Estimated by a model fitted to DFT

SnO2 in P42/mnm, H migration by the interstitial mechanism, rutile, charge -1 by ML-r2SCAN => migration barrier 0.76 eV
rutile GeO2, In interstitial with charge +3 by ML-r2SCAN => long-range migration barrier 0.58 eV
zinc-blende GaSb, Ti_Ga–V_Ga complex in the 0 charge state by surrogate r2SCAN => kinetic barrier to long-range diffusion 1.65 eV
BAs (boron monoarsenide) in No. 216, vanadium diffusing interstitially, zinc-blende, q=+1 by ML-predicted DFT (r2SCAN) => migration barrier 2.36 eV
Al2O3 in R-3c, C on Al moving with a neighbouring V_Al in charge state -2, corundum by estimated r2SCAN => migration barrier 2.36 eV
hcp Co, vacancy-assisted K on Co sites (with V_Co) by surrogate r2SCAN => long-range migration barrier 1.45 eV
BeO in P63mc, vanadium migration by the interstitial mechanism, wurtzite, charge +3 by ML-r²SCAN => migration barrier 2.04 eV
ZrO2 in P21/c, Te migration by the vacancy mechanism, monoclinic, on O's site, paired with a vacancy of O, charge 0 by surrogate r2SCAN => long-range migration barrier 3.02 eV
polar orthorhombic HfO2, Se_O–V_O pair carrying total charge 0 by ML-estimated r2SCAN => diffusion barrier 2.93 eV
silicon, vacancy-mediated Ti_Si (V_Si partner) in charge state -2 by ML-predicted r2SCAN => rate-limiting migration barrier 1.72 eV
AlAs in F-43m, Ni(i)(+1), zinc-blende by ML-estimated HSE06 => rate-limiting migration barrier 0.34 eV
ZnS, Sb(i) in the +3 charge state, zinc-blende by ML-predicted HSE06 => activation energy for migration 1.28 eV